Estimated by a model fitted to DFT

CrB4(100) (Pnnm) deposited on Os(0001) (P63/mmc) / ML-r²SCAN+rVV10 / work of separation: 4.85 J/m²